Surrogate-model predictions

Q: What does ML-predicted r²SCAN+rVV10 give for a film of ThN(100) on AgInO2(01-12) (remark: this method failed a lab check: work of separation)?
A: The work of separation is 2.7 J/m².

Q: What does ML-predicted r²SCAN+rVV10 give for a film of Ti2AlC(0001) on Mg(10-10)?
A: The work of separation is 2.7 J/m².

Task: estimate the ML-predicted r²SCAN+rVV10 result for P63/mmc Ta2AlC(0001) on P6/mmm ZrB2(10-11).
Answer: work of separation 4.6 J/m²

Q: What does ML-predicted r²SCAN+rVV10 give for a film of VIr3(110) on SrPd2(110)?
A: The work of separation is 4 J/m².